Surrogate-model predictions

compound; symmetry; case; functional; remark; result
monoclinic HfO2; P21/c; Nb on Hf's site next to interstitial Cr; ML-predicted HSE06; shallow levels aren't counted; ε(-2/-3) referenced to the valence band edge 5.61 eV
Y2O3; Ia-3; As migration by the vacancy mechanism, bixbyite, on O's site, paired with a vacancy of O, charge +3; ML-predicted r2SCAN; -; migration enthalpy 1.97 eV
4H-SiC; P63mc; 1NN complex of an interstitial F atom with the Li_i defect; estimated HSE06; -; binding energy at E_F = the conduction band's bottom 1.02 eV
fluorite CaF2; -; Mo interstitial [+1]; ML-r2SCAN; -; migration barrier 1.8 eV
TiSi2; -; Te_Ti with a neighbouring V_Ti, C54; surrogate r2SCAN; -; migration barrier 4.08 eV
monoclinic ZrO2; -; W_Zr-Co_i pair; ML-estimated HSE06; -; charge-neutral pair binding energy 0.47 eV
α-quartz SiO2; -; Hf at a site normally held by Si directly beside B occupying one Si site; ML-predicted HSE06; -; binding energy associated with B_Si(0) + Hf_Si(0) → B_Si–Hf_Si(0) 0.52 eV
Hf0.5Zr0.5O2 in hafnia's polar orthorhombic form, with Hf and Zr in alternate (001) planes; -; Ta_Hf-Ta_Hf pair; ML-predicted HSE06; shallow levels aren't counted; energy of the +2/+1 transition below the conduction band bottom 1.09 eV
wurtzite GaN; P63mc; nearest-neighbour pair of Zr occupying one Ga site and the Cl-on-N substitution; ML-predicted HSE06; -; binding energy (positive if they attract) (Fermi level at mid-gap) -1.06 eV
silicon; -; single Te atom replacing Si immediately neighbouring an interstitial Co atom; ML-predicted HSE06; -; complex binding energy, Te_Si(+1) + Co_i(+1) → Te_Si–Co_i(+2) -0.22 eV
2H-WS2; P63/mmc; I_S-Re_W pair; ML-HSE06; -; binding energy (positive if they attract) (between neutral defects) 0.63 eV
α-Al2O3; -; complex of C on the Al sublattice and Lu substituting for Al at nearest-neighbour separation; estimated HSE06; shallow levels aren't counted; -1/-3 charge-state transition energy above the VBM 6.08 eV